ML-r²SCAN predicts that HfRe3AgPd2W (P21/m) has an unscreened plasma energy (minimum over polarisation directions) of 2.4 eV.
ML-r2SCAN+U predicts that triclinic CuMn3Cr2(PO4)6 (P1) has an elastic tensor component C12 of 116 GPa.
ML-r2SCAN+rVV10 gives rhombohedral barium nitride (BaN3) (R-3m) an average volume per atom of 17 Å3/atom.
ML-r²SCAN predicts that ZrGe2Sb6Pd (P6322) has an unscreened free-electron (Drude) plasma energy of 2.5 eV.
ML-r²SCAN gives Li3Be4Co3Si2Te3O26 (R3) a Debye temperature (ΘD) of 672 K.
ML-r2SCAN+rVV10 with HSE06 band edges gives the Se_Hg defect in trigonal ordered Mg0.25Hg0.75Se (P-3m1) (in the growth that favours it most) (remark: further charges may be stable) a defect formation energy at the valence band maximum (q = -1) of 2.2 eV.
ML-r2SCAN+U+rVV10 gives monoclinic cesium potassium manganese hydride (CsKMnH4) (P21/m) a VB1–VB2 splitting in the spin channel of the VBM of 0.01 eV.
ML-r²SCAN predicts that orthorhombic Ag2Nb2O3F6 (P212121) has a formation energy with SOC of -2.6 eV atom⁻¹.
ML-r²SCAN gives rhombohedral Na6EuNbAu2O10 (R-3m) a vibrational free energy at 100 K of 53 meV atom⁻¹.
ML-r²SCAN predicts that hexagonal In2(HAsS3)3 (P63/m) has a B of 15 GPa.
ML-r²SCAN gives monoclinic magnesium protactinium manganese sulfide (Mg3PaMn5S12) (P21/c) a B of 67 GPa.
ML-r2SCAN + spin-orbit coupling predicts that monoclinic K2RbBa6PuO13 (C2) has a valence-band spin splitting of 5.3 meV.
ML-r2SCAN+rVV10 gives orthorhombic thorium tungsten silicide (ThWSi2) (Pnma) a cohesive energy per atom of 6.6 eV atom⁻¹.
ML-r²SCAN predicts that a neutral Nb vacancy in HfNb3O6 (R-3) (Nb-rich) has an unrelaxed formation energy E_f of 7 eV.
ML-r2SCAN+rVV10 and r2SCAN gives Mg4Te3O (Pmn21) a total IR intensity of 3522 km/mol.
ML-r2SCAN+rVV10 shifted to the HSE06 gap gives monoclinic ordered GdI0.5Cl2.5 (Pm) a photovoltaic efficiency limit of a 0.5 μm film from direct optical transitions of 0 %.